Learned estimates of DFT results for known or invented materials

Task: estimate the ML-r²SCAN with hybrid band edges result for amorphous La0.9B0.1O1.5 on 4H-SiC (remark: a learned potential made the glass; this method failed a lab check).
Answer: conduction-edge offset (insulator relative to the semiconductor) 0.29 eV

Q: What does ML-r²SCAN with hybrid band edges give for the amorphous Al₀.₅P₀.₅O₁.₄₅N₀.₃₆/Si₃Ge heterojunction (remark: a learned potential made the glass; this method failed a lab check)?
A: The conduction-edge offset (insulator relative to the semiconductor) is 2.92 eV.

Q: What does ML-r²SCAN with hybrid band edges give for the amorphous La₀.₈Ta₀.₂O₁.₇/MoTe₂ monolayer heterojunction (remark: a learned potential made the glass; this method failed a lab check)?
A: The conduction-edge offset (insulator relative to the semiconductor) is 3.04 eV.

Q: What does ML-r²SCAN with hybrid band edges give for the amorphous Mg₀.₇Ti₀.₃O₁.₃/GaN heterojunction (remark: a learned potential made the glass; this method failed a lab check)?
A: The conduction-edge offset (insulator relative to the semiconductor) is 1.23 eV.

Q: What does ML-r²SCAN with hybrid band edges give for the amorphous Ba₂Sc₂O₅/GaN heterojunction (remark: a learned potential made the glass; this method failed a lab check)?
A: The conduction-edge offset (insulator relative to the semiconductor) is 1.55 eV.

Task: estimate the ML-r²SCAN with hybrid band edges result for amorphous Dy0.6Ba0.4O1.11N0.12 on 4H-SiC (remark: a learned potential made the glass; this method failed a lab check; 4f levels left out).
Answer: conduction-edge offset (insulator relative to the semiconductor) -0.20 eV

Task: estimate the ML-r²SCAN with hybrid band edges result for the amorphous Nb₀.₉Dy₀.₁O₁.₇₅N₀.₄₄/InGaAs₂ heterojunction (remark: a learned potential made the glass; this method failed a lab check; 4f levels left out).
Answer: conduction-edge offset (insulator relative to the semiconductor) 1.20 eV

Task: estimate the ML-r²SCAN with hybrid band edges result for the amorphous Ti₀.₇Al₀.₃O₁.₁₃N₀.₄₈/GaN heterojunction (remark: a learned potential made the glass; this method failed a lab check).
Answer: conduction-edge offset (insulator relative to the semiconductor) 0.38 eV

Q: What does ML-r²SCAN with hybrid band edges give for the amorphous MgBaO₂/Si heterojunction (remark: a learned potential made the glass; this method failed a lab check)?
A: The conduction-edge offset (insulator relative to the semiconductor) is 1.33 eV.

Task: estimate the ML-r²SCAN with hybrid band edges result for the amorphous Lu₀.₆Hf₀.₄O₁.₇/GaAs heterojunction (remark: a learned potential made the glass; this method failed a lab check).
Answer: conduction-edge offset (insulator relative to the semiconductor) 2.07 eV

Task: estimate the ML-r²SCAN with hybrid band edges result for amorphous Si0.7Ta0.3O2.15 on GaAs (remark: a learned potential made the glass; this method failed a lab check).
Answer: conduction-edge offset (insulator relative to the semiconductor) 2.20 eV

Q: What does ML-r²SCAN with hybrid band edges give for the amorphous Be₀.₅Zr₀.₅O₁.₀₉N₀.₂₇/4H-SiC heterojunction (remark: a learned potential made the glass; this method failed a lab check)?
A: The conduction-edge offset (insulator relative to the semiconductor) is 0.25 eV.

Q: What does ML-r²SCAN with hybrid band edges give for amorphous BeO on InGaAs2 (remark: a learned potential made the glass; this method failed a lab check)?
A: The conduction-edge offset (insulator relative to the semiconductor) is 4.26 eV.

Task: estimate the ML-r²SCAN with hybrid band edges result for amorphous Ta0.8Al0.2O1.9 on Ge (remark: a learned potential made the glass; this method failed a lab check).
Answer: conduction-edge offset (insulator relative to the semiconductor) 1.80 eV

Q: What does ML-r²SCAN with hybrid band edges give for the amorphous Si₀.₈Sc₀.₂O₁.₆₃N₀.₁₈/InGaAs₂ heterojunction (remark: a learned potential made the glass; this method failed a lab check)?
A: The conduction-edge offset (insulator relative to the semiconductor) is 4.13 eV.

Task: estimate the ML-r²SCAN with hybrid band edges result for the amorphous La₀.₆Ga₀.₄O₁.₅/GaN heterojunction (remark: a learned potential made the glass; this method failed a lab check).
Answer: conduction-edge offset (insulator relative to the semiconductor) 1.44 eV

Task: estimate the ML-r²SCAN with hybrid band edges result for the amorphous La₀.₈Ta₀.₂O₁.₇/MoS₂ monolayer heterojunction (remark: a learned potential made the glass; this method failed a lab check).
Answer: conduction-edge offset (insulator relative to the semiconductor) 3.62 eV

Task: estimate the ML-r²SCAN with hybrid band edges result for the amorphous Ti₂Tb₂O₇/WSe₂ monolayer heterojunction (remark: a learned potential made the glass; this method failed a lab check; 4f levels left out).
Answer: conduction-edge offset (insulator relative to the semiconductor) 1.36 eV

Q: What does ML-r²SCAN with hybrid band edges give for amorphous Sm0.8Sr0.2O1.2N0.13 on SiGe3 (remark: a learned potential made the glass; this method failed a lab check; 4f levels left out)?
A: The conduction-edge offset (insulator relative to the semiconductor) is 1.70 eV.

Task: estimate the ML-r²SCAN with hybrid band edges result for the amorphous Ba₀.₂Mg₀.₈O/GaN heterojunction (remark: a learned potential made the glass; this method failed a lab check).
Answer: conduction-edge offset (insulator relative to the semiconductor) 1.20 eV

Q: What does ML-r²SCAN with hybrid band edges give for the amorphous Al₀.₇Nb₀.₃O₁.₈/MoTe₂ monolayer heterojunction (remark: a learned potential made the glass; this method failed a lab check)?
A: The conduction-edge offset (insulator relative to the semiconductor) is 0.65 eV.

Task: estimate the ML-r²SCAN with hybrid band edges result for the amorphous Ti₀.₃Hf₀.₇O₂/InAs heterojunction (remark: a learned potential made the glass; this method failed a lab check).
Answer: conduction-edge offset (insulator relative to the semiconductor) 2.72 eV

Task: estimate the ML-r²SCAN with hybrid band edges result for the amorphous Ca₂Nb₂O₇/Si heterojunction (remark: a learned potential made the glass; this method failed a lab check).
Answer: conduction-edge offset (insulator relative to the semiconductor) 0.80 eV

Task: estimate the ML-r²SCAN with hybrid band edges result for the amorphous HfSiO₄/Ge₇Sn heterojunction (remark: a learned potential made the glass; this method failed a lab check).
Answer: conduction-edge offset (insulator relative to the semiconductor) 3.77 eV

Q: What does ML-r²SCAN with hybrid band edges give for the amorphous AlN₀.₂₇O₁.₀₉/4H-SiC heterojunction (remark: a learned potential made the glass; this method failed a lab check)?
A: The conduction-edge offset (insulator relative to the semiconductor) is 0.67 eV.

Task: estimate the ML-r²SCAN with hybrid band edges result for the amorphous Si₀.₇Sc₀.₃O₁.₁₃N₀.₄₈/4H-SiC heterojunction (remark: a learned potential made the glass; this method failed a lab check).
Answer: conduction-edge offset (insulator relative to the semiconductor) 1.83 eV

Q: What does ML-r²SCAN with hybrid band edges give for the amorphous Al₀.₉Er₀.₁O₁.₅/Ge heterojunction (remark: a learned potential made the glass; this method failed a lab check; 4f levels left out)?
A: The conduction-edge offset (insulator relative to the semiconductor) is 2.83 eV.

Q: What does ML-r²SCAN with hybrid band edges give for the amorphous Al₀.₅Ta₀.₅O₁.₇₁N₀.₁₉/GaN heterojunction (remark: a learned potential made the glass; this method failed a lab check)?
A: The conduction-edge offset (insulator relative to the semiconductor) is 1.58 eV.

Task: estimate the ML-r²SCAN with hybrid band edges result for amorphous AlPO4 on monolayer MoS2 (remark: a learned potential made the glass; this method failed a lab check).
Answer: conduction-edge offset (insulator relative to the semiconductor) 2.86 eV

Q: What does ML-r²SCAN with hybrid band edges give for the amorphous Pr₀.₆Sc₀.₄O₁.₅/WS₂ monolayer heterojunction (remark: a learned potential made the glass; this method failed a lab check; 4f levels left out)?
A: The conduction-edge offset (insulator relative to the semiconductor) is 3.23 eV.

Task: estimate the ML-r²SCAN with hybrid band edges result for the amorphous Ga₀.₇Sc₀.₃O₁.₂₉N₀.₁₄/GaN heterojunction (remark: a learned potential made the glass; this method failed a lab check).
Answer: conduction-edge offset (insulator relative to the semiconductor) 0.77 eV

Task: estimate the ML-r²SCAN with hybrid band edges result for amorphous Hf0.9Si0.1O2 on SiGe (remark: a learned potential made the glass; this method failed a lab check).
Answer: conduction-edge offset (insulator relative to the semiconductor) 2.14 eV